Surrogate-model predictions

- P6_3mc MgTe (11-20) covered by R-3m RbLuSe2 (0001): estimated r²SCAN+rVV10 ideal work of separation 0.23 J/m²
- Fm-3m MnS (100) covered by P-3m1 SrMg2N2 (10-11): estimated r²SCAN+rVV10 ideal work of separation 1.07 J/m²
- R-3 CaMgC2O6 (10-14) covered by F-43m GaAs (111)B: estimated r²SCAN+rVV10 ideal work of separation 0.39 J/m²
- Cmc21 Sr2Nb2O7(010) on I4/mmm Th2N2Te(103): estimated r²SCAN+rVV10 ideal work of separation 0.89 J/m²
- I-42m V3S(110) on I4/mcm V5Si3(100): estimated r²SCAN+rVV10 ideal work of separation 4.42 J/m²
- R-3m RbHoS2 (0001) covered by P2_1/c HfO2 (10-1): estimated r²SCAN+rVV10 ideal work of separation 0.29 J/m²
- I-42d ZnSnP2 (100) covered by Fd-3m Si (100): estimated r²SCAN+rVV10 ideal work of separation 1.55 J/m²
- Fd-3m YNi2(110) on F-43m LuNiSb(110): estimated r²SCAN+rVV10 (remark: this method failed a lab check: work of separation) ideal work of separation 2.82 J/m²
- Pm-3n Nb3Au (100) covered by I4/mmm In (101): estimated r²SCAN+rVV10 ideal work of separation 2.59 J/m²
- Pnma Sr2Ge (100) covered by P6_3/mmc Ho (0001): estimated r²SCAN+rVV10 (remark: this method failed a lab check: work of separation) ideal work of separation 1.38 J/m²
- P3_221 CaIr2P2 (10-10) covered by I4_1/amd YVO4 (100): estimated r²SCAN+rVV10 ideal work of separation 1.25 J/m²
- I4/mmm Mn2Au (110) covered by Pnnm CrB4 (001): estimated r²SCAN+rVV10 ideal work of separation 3.45 J/m²